Machine-learning estimates, not calculations

| crystal | method | remark | work of separation [J/m2] |
|---|---|---|---|
| C15 ZrW2(110)/orthorhombic HfSi(110) interface | ML-estimated r2SCAN+rVV10 | - | 4.75 |
| A15 Cr3Si(100)/cubic Pd13Te3(100) interface | ML-estimated r2SCAN+rVV10 | - | 4.32 |
| trigonal ZrTe2(0001)/B2 HoRh(111) interface | ML-estimated r2SCAN+rVV10 | - | 1.59 |
| La(111)–monazite-type LaPO4(001) interface | ML-estimated r2SCAN+rVV10 | this method failed a lab check: a work of adhesion's change between two substrates | 1.14 |
| orthorhombic Ti6Ge5(011)/rhombohedral RbLaO2(0001) interface | ML-estimated r2SCAN+rVV10 | this method failed a lab check: work of separation | 0.39 |
| cubic Fe(110)/double perovskite Ca3WO6(010) interface | ML-estimated r2SCAN+rVV10 | this method failed a lab check: work of separation | 1.77 |
| bcc Na(111)/rhombohedral B6P(01-12) interface | ML-estimated r2SCAN+rVV10 | this method failed a lab check: work of separation | 1.2 |
| orthorhombic SrSn(001)/tetragonal TlInTe2(211) interface | ML-estimated r2SCAN+rVV10 | this method failed a lab check: work of separation | 0.83 |
| P63/mmc Tm(0001) on Im-3m Mo(110) | ML-estimated r2SCAN+rVV10 | - | 3.61 |
| Pb(001)–Pt-ended delafossite-type PtCoO2(0001) interface | ML-estimated r2SCAN+rVV10 | this method has passed no lab check, and failed one on pairs that react | 3.39 |
| trigonal Ag2F(10-10)/orthorhombic Ni2Ge(100) interface | ML-estimated r2SCAN+rVV10 | - | 1.72 |
| hexagonal Pd2Ge(11-21)/tetragonal PdHg(101) interface | ML-estimated r2SCAN+rVV10 | - | 2.51 |
| Pbcn W2C(010) on Pm-3m ThTe(111) | ML-estimated r2SCAN+rVV10 | - | 3.68 |
| Pm-3m TmAu(110) on Immm LiC(011) | ML-estimated r2SCAN+rVV10 | this method failed a lab check: work of separation | 1.03 |
| orthorhombic SiS2(010)/tetragonal Ca2ZnN2(001) interface | ML-estimated r2SCAN+rVV10 | - | 0.29 |
| Ta(110)–W-ended CuAl2-type W2B(001) interface | ML-estimated r2SCAN+rVV10 | this method has passed no lab check, and failed one on pairs that react | 6.11 |
| tetragonal TiGa3(001)/rutile IrO2(100) interface | ML-estimated r2SCAN+rVV10 | - | 4.6 |
| cubic KBr(100)/trigonal Te(10-10) interface | ML-estimated r2SCAN+rVV10 | - | 0.21 |
| trigonal TiSe2(0001)/hexagonal GaN(10-10) interface | ML-estimated r2SCAN+rVV10 | this method failed a lab check: work of separation | 0.52 |
| F-43m BeS(111)B on P-3m1 Ge2As2Te5(0001) | ML-estimated r2SCAN+rVV10 | - | 0.4 |
| cubic LaCd(110)/hexagonal Zr(0001) interface | ML-estimated r2SCAN+rVV10 | - | 2.35 |
| tetragonal TlAlF4(001)/orthorhombic Ag2BaSnSe4(001) interface | ML-estimated r2SCAN+rVV10 | - | 0.33 |
| rhombohedral LiCoO2(10-14)/orthorhombic Sr3Sn2O7(100) interface | ML-estimated r2SCAN+rVV10 | - | 0.96 |
| trigonal BaMg2Sb2(10-11)/trigonal Er2O2Se(01-11) interface | ML-estimated r2SCAN+rVV10 | - | 0.66 |